According to ML-r2SCAN+rVV10, monolayer Bi2Te3 on TiS2 has a work of separation without relaxation of 0.26 J/m^2.
According to ML-r2SCAN+rVV10, monolayer phosphorene contacted by Td-WTe₂ has a work of separation without relaxation of 0.30 J/m^2.
At the ML-r2SCAN+rVV10 level, monolayer α-In₂Se₃ (octahedral In down) contacted by Bi(0001) shows a work of separation without relaxation of 0.35 J/m^2.
At the ML-r2SCAN+rVV10 level, monolayer GaSe on NiAl(110) shows a work of separation without relaxation of 0.32 J/m^2.
At the ML-r2SCAN+rVV10 level, monolayer WSSe (S side down) on Mo(110) shows a work of separation without relaxation of 1.61 J/m^2.
At the ML-r2SCAN+rVV10 level, monolayer GeS contacted by Re(101̄0) shows a work of separation without relaxation of 3.63 J/m^2.
At the ML-r2SCAN+rVV10 level, monolayer HfSe₂ contacted by Al(110) shows a work of separation without relaxation of 0.64 J/m^2.
At the ML-r2SCAN+rVV10 level, monolayer GeS contacted by Sb(0001) shows a work of separation without relaxation of 0.32 J/m^2.
At the ML-r2SCAN+rVV10 level, monolayer Bi₂Se₃ contacted by Pb(110) shows a work of separation without relaxation of 0.47 J/m^2.
At the ML-r2SCAN+rVV10 level, monolayer Bi₂Te₃ contacted by Sn(101) shows a work of separation without relaxation of 0.41 J/m^2.
At the ML-r2SCAN+rVV10 level, monolayer BiOI contacted by Cd(101̄0) shows a work of separation without relaxation of 0.30 J/m^2.
According to ML-r2SCAN+rVV10, monolayer α-In₂Se₃ (tetrahedral In down) contacted by Cu(100) has a work of separation without relaxation of 0.85 J/m^2.
According to ML-r2SCAN+rVV10, monolayer SnSe₂ contacted by ZrC(100) has a work of separation without relaxation of 0.89 J/m^2.
At the ML-r2SCAN+rVV10 level, monolayer Sb₂Te₃ contacted by Zn(0001) shows a work of separation without relaxation of 0.49 J/m^2.
At the ML-r2SCAN+rVV10 level, monolayer WSe₂ contacted by WSi₂(110) shows a work of separation without relaxation of 0.67 J/m^2.
At the ML-r2SCAN+rVV10 level, monolayer MoSSe (Se side down) contacted by PtTe shows a work of separation without relaxation of 0.34 J/m^2.
According to ML-r2SCAN+rVV10, monolayer PtSe₂ contacted by PdTe₂ has a work of separation without relaxation of 0.31 J/m^2.
According to ML-r2SCAN+rVV10, monolayer SnO contacted by Pd(110) has a work of separation without relaxation of 2.58 J/m^2.
According to ML-r2SCAN+rVV10, monolayer GaS contacted by NiSi₂(111) has a work of separation without relaxation of 0.30 J/m^2.
At the ML-r2SCAN+rVV10 level, monolayer antimonene contacted by Mo(111) shows a work of separation without relaxation of 4.08 J/m^2.
At the ML-r2SCAN+rVV10 level, monolayer phosphorene on TiS2 shows a work of separation without relaxation of 0.31 J/m^2.
At the ML-r2SCAN+rVV10 level, monolayer HfSe2 on Ti(10-11) shows a work of separation without relaxation of 2.43 J/m^2.
According to ML-r2SCAN+rVV10, monolayer TiS₃ contacted by Ta(110) has a work of separation without relaxation of 6.40 J/m^2.
According to ML-r2SCAN+rVV10, monolayer MoS2 on Cu(100) has a work of separation without relaxation of 1.12 J/m^2.
According to ML-r2SCAN+rVV10, monolayer MoS₂ contacted by TiN(100) has a work of separation without relaxation of 0.78 J/m^2.
At the ML-r2SCAN+rVV10 level, monolayer Sb2Te3 on Mo(111) shows a work of separation without relaxation of 3.24 J/m^2.
At the ML-r2SCAN+rVV10 level, monolayer WSSe (Se side down) contacted by CoSi₂(111) shows a work of separation without relaxation of 0.37 J/m^2.
According to ML-r2SCAN+rVV10, monolayer SnS contacted by Pd(100) has a work of separation without relaxation of 2.48 J/m^2.
At the ML-r2SCAN+rVV10 level, monolayer PdSe₂ contacted by Fe(110) shows a work of separation without relaxation of 3.82 J/m^2.
At the ML-r2SCAN+rVV10 level, monolayer BiOI contacted by VSe₂ shows a work of separation without relaxation of 0.25 J/m^2.
At the ML-r2SCAN+rVV10 level, monolayer SnSe contacted by TaC(100) shows a work of separation without relaxation of 0.85 J/m^2.
At the ML-r2SCAN+rVV10 level, monolayer MoSi₂N₄ contacted by CuZn(110) shows a work of separation without relaxation of 0.36 J/m^2.